Properties predicted by machine learning for materials that may not exist (not simulated directly).

* nickel sulfarsenide (NiAsS) in Pnma, (100) surface: ML-RPBE DFT (RPBE) adsorption energy for H* 0.16 eV
* dicalcium aluminate (Ca2Al2O5) in Fmmm, aluminum vacancy, in the growth regime where the defect forms most readily: ML-r2SCAN with HSE06 band edges (remark: further charges may be stable) formation energy (E_F = E_g/2) 0.56 eV
* amorphous 48.5TeO2–22.7Nb2O5–15.9Bi2O3–12.9Ta2O5 (mol%): ML-r2SCAN+rVV10 (remark: a learned potential made the glass) formation energy relative to the pure elements -2.11 eV per atom
* Ta8Ti7FeIr8Rh8 in P-1: ML-r²SCAN ħω_p 2.87 eV
* ZnBeO2 in Pmc21: ML-r2SCAN+U static dielectric constant ε_0 8.1
* KBi2CuS4 in Cmc21, temperature: 300: ML-r2SCAN+rVV10 mean κ_lat at room temperature with no phonon–isotope scattering (r2SCAN phonon BTE) 0.91 W/m·K
* Ce6PtAu2 in P21/c: ML-r²SCAN ħω_p 1.43 eV
* Sr3Al11 in Immm: ML-r2SCAN, from the Fermi surface ⟨ħω_p⟩ 4.24 eV